Surrogate-model predictions

hexagonal TiB₂(101̄2)/cubic InSb(110) junction; estimated r2SCAN+rVV10 (remark: this method failed a lab check: work of separation); work of separation W_sep 1.9 J/m^2
Pnnm PtGe2(110) on R-3m B6P(10-11); estimated r2SCAN+rVV10 (remark: this method failed a lab check: work of separation); work of separation W_sep 2.7 J/m^2
hexagonal NiSb(101̄1)/rhombohedral CsICl₂(011̄2) junction; estimated r2SCAN+rVV10 (remark: this method failed a lab check: work of separation); work of separation W_sep 1.1 J/m^2
monoclinic InNbO₄(010)/rhombohedral Ge₄As₂Te₇(0001) junction; estimated r2SCAN+rVV10; work of separation W_sep 0.4 J/m^2
cubic LaRu₂(111)/trigonal HfTe₂(0001) junction; estimated r2SCAN+rVV10; work of separation W_sep 1.4 J/m^2
TiSi₂(111) (Fddd)/hexagonal Mg(101̄1) junction; estimated r2SCAN+rVV10; work of separation W_sep 1.6 J/m^2
P63/mmc Cd(0001) on P6322 Ni3N(0001); estimated r2SCAN+rVV10; work of separation W_sep 2.7 J/m^2
Pm-3m ScPd3(110) on Fddd Ag2SO4(011); estimated r2SCAN+rVV10 (remark: this method failed a lab check: work of separation); work of separation W_sep 2.5 J/m^2